Machine-learning estimates, not calculations

[estimated r2SCAN+rVV10] monoclinic Ta₂O₅(100) with an orthorhombic CaSO₄(001) overlayer: work of interfacial separation = 0.56 J m-2
[estimated r2SCAN+rVV10] tetragonal SrO₂(001) with a cubic NiO(100) overlayer: work of interfacial separation = 0.83 J m-2
[estimated r2SCAN+rVV10] cubic CoAl₂O₄(111) with a cubic ZrRh₃(111) overlayer (remark: this method failed a lab check: work of separation): work of interfacial separation = 2.33 J m-2
[estimated r2SCAN+rVV10] tetragonal Gd₂BiO₂(101) with a rhombohedral Y₂C(0001) overlayer: work of interfacial separation = 2.19 J m-2
[estimated r2SCAN+rVV10] Fm-3m Pt(111) on Fm-3m BaF2(111) (remark: this method failed a lab check: work of separation): work of interfacial separation = 0.65 J m-2
[estimated r2SCAN+rVV10] orthorhombic LaGaO₃(100) with a trigonal SrMg₂Bi₂(101̄1) overlayer: work of interfacial separation = 1.27 J m-2
[estimated r2SCAN+rVV10] tetragonal Nb₅Ge₃(110) with a cubic Ni(110) overlayer: work of interfacial separation = 4.84 J m-2
[estimated r2SCAN+rVV10] Pb(001) in contact with B-terminated Mo₂B(001) (remark: this method has passed no lab check, and failed one on pairs that react): work of separation (WoS) = 1.6 J m-2
[estimated r2SCAN+rVV10] cubic Xe(111) with an orthorhombic Cu₂SnTe₃(010) overlayer (remark: this method failed a lab check: work of separation): work of interfacial separation = 0.15 J m-2
[estimated r2SCAN+rVV10] tetragonal CuAlS₂(101) with an orthorhombic SrHfO₃(001) overlayer: work of interfacial separation = 1.57 J m-2
[estimated r2SCAN+rVV10] cubic HfIr₃(100) with a monoclinic Cu₆Sn₅(100) overlayer: work of interfacial separation = 3.83 J m-2
[estimated r2SCAN+rVV10] tetragonal ZnF₂(100) with a rhombohedral CuGaO₂(112̄0) overlayer: work of interfacial separation = 1.18 J m-2